Predictions of a model fitted to DFT for materials that may not exist (not calculations).

Crystal  Symmetry  Case  Theory  Result
NaSc2PS2  R-3m  -  ML-HSE06  predicted band gap 1.07 eV
Hf2CoSi2  C2/m  (11-1) surface  ML-r2SCAN  work function 3.69 eV